crystal  space group  method  remark  result
FeO6TeTh2  P21, No. 4  ML-HSE06  -  ion-clamped dielectric constant 4.65
(11-20)-oriented Ge7Zr10 surface  P-31m, No. 162  ML-r²SCAN  -  electron work function 4.12 eV
CuGe4Ti2  Cmcm, No. 63  ML-r²SCAN  -  electron-phonon resistivity at 300 K 36.2 micro-ohm cm
GdMnTeO6  P312  ML-HSE06  -  predicted E_gap 2.66 eV
La5Ir2Ga5  C2/m  ML-r²SCAN  -  intraband plasma frequency 2.63 eV
amorphous SiO2/HfO2 with an oxide layer of 50% Nb and 50% Ga  -  ML-r²SCAN  a learned potential made the glass; this method failed a lab check; the HfO2 is largely crystalline  ΔVt -0.001 V
(11-20)-oriented InP surface  P63mc, No. 186  ML-r²SCAN  -  surface energy σ 0.63 J/m²
(013)-oriented Au3NiY4 surface  Amm2, No. 38  ML-r2SCAN+rVV10  -  surface energy σ 1.29 J/m²
FN2Sb4  Imma, No. 74  ML-r²SCAN  -  r2SCAN plasma frequency 3.17 eV
Cu2As contact on AlN (10-10)  -  ML-r²SCAN  -  specific interfacial energy 1.82 J/m²
C-type O3Tm2  -  ML-r2SCAN, without spin-orbit coupling, over all directions  -  me* 0.47 m_e
crystalline Ti3Ir/amorphous HfO2  -  ML-r²SCAN  a learned potential made the glass; this method failed a lab check  effective work function 3.71 eV